Surrogate-model predictions

| Compound | Theory | Remark | Work of separation [J/m2] |
|---|---|---|---|
| Fm-3m Rh (100)/I4/mcm W<sub>2</sub>B (001) stack | ML-estimated r2SCAN+rVV10 | - | 6.8 |
| P4/mmm TaRu (111)/Fd-3m YPt<sub>2</sub> (110) stack | ML-estimated r2SCAN+rVV10 | - | 4.3 |
| Pm-3m MgPd (100)/P4<sub>2</sub>/mmc PtS (101) stack | ML-estimated r2SCAN+rVV10 | this method failed a lab check: work of separation | 2.3 |
| I4/mmm Pt<sub>2</sub>Si (101)/R-3m GaGeTe (0001) stack | ML-estimated r2SCAN+rVV10 | this method failed a lab check: work of separation | 1.1 |
| Li (110)/rutile-structured GeO<sub>2</sub> (101) | ML-estimated r2SCAN+rVV10 | this method failed a lab check: a work of adhesion's change between two substrates | 3.5 |
| P6<sub>3</sub>/mmc Lu (10-11)/P6/mmm ScB<sub>2</sub> (11-20) stack | ML-estimated r2SCAN+rVV10 | - | 3.6 |
| Fm-3m Co<sub>2</sub>MnAl (100)/Pnma SrNbO<sub>3</sub> (010) stack | ML-estimated r2SCAN+rVV10 | - | 3.5 |
| Pm-3m ScPt<sub>3</sub> (100)/Fm-3m CdF<sub>2</sub> (111) stack | ML-estimated r2SCAN+rVV10 | this method failed a lab check: work of separation | 1.4 |
| P63/mmc PtSn(10-10) on Fm-3m Pt(100) | ML-estimated r2SCAN+rVV10 | - | 3.2 |
| Pm-3m SmRh (110)/I4/mmm Ca<sub>4</sub>Sb<sub>2</sub>O (001) stack | ML-estimated r2SCAN+rVV10 | this method failed a lab check: work of separation | 1.1 |
| Immm LiC (101)/Fm-3m CaF<sub>2</sub> (111) stack | ML-estimated r2SCAN+rVV10 | - | 0.4 |
| I4/mmm In(110) on Fm-3m NaH(100) | ML-estimated r2SCAN+rVV10 | this method failed a lab check: work of separation | 0.4 |
| P6<sub>3</sub>/mcm Ta<sub>5</sub>N<sub>6</sub> (0001)/Pm-3m Cu<sub>3</sub>Au (100) stack | ML-estimated r2SCAN+rVV10 | - | 2.6 |
| Fm-3m NaI (100)/Fm-3m RbCl (100) stack | ML-estimated r2SCAN+rVV10 | - | 0.3 |
| P4/nmm ZrS (001)/P2<sub>1</sub>/m HfSe<sub>3</sub> (101) stack | ML-estimated r2SCAN+rVV10 | this method failed a lab check: work of separation | 0.5 |
| P4<sub>1</sub>32 Ta<sub>3</sub>Al<sub>2</sub>C (110)/P-4m2 AlInAs<sub>2</sub> (100) [zincblende (110)] stack | ML-estimated r2SCAN+rVV10 | this method failed a lab check: work of separation | 2.2 |
| Pbcn V<sub>2</sub>C (110)/Pnma Co<sub>2</sub>Si (001) stack | ML-estimated r2SCAN+rVV10 | - | 5.6 |
| P-3m1 Ta<sub>2</sub>C (0001)/I4/mcm Hf<sub>2</sub>Si (101) stack | ML-estimated r2SCAN+rVV10 | - | 4.3 |
| Ga (010)/Ni<sub>2</sub>Si (101) | ML-estimated r2SCAN+rVV10 | this method has passed no lab check, and failed one on pairs that react | 2.7 |
| Fd-3m TiW (100) [bcc (100)]/Pm-3m TmIn<sub>3</sub> (110) stack | ML-estimated r2SCAN+rVV10 | - | 2.8 |
| Fm-3m NiSi2(110) on Pm-3m Rb3AuO(110) | ML-estimated r2SCAN+rVV10 | this method failed a lab check: work of separation | 0.6 |
| Fm-3m Fe3Al(100) on R-3m CuFeO2(01-12) | ML-estimated r2SCAN+rVV10 | this method failed a lab check: work of separation | 2 |
| Pnma LaInO<sub>3</sub> (100)/Fm-3m GeTe (110) stack | ML-estimated r2SCAN+rVV10 | - | 1 |
| P6/mmm YCu5(0001) on F-43m ZnTe(100) | ML-estimated r2SCAN+rVV10 | this method failed a lab check: work of separation | 1.5 |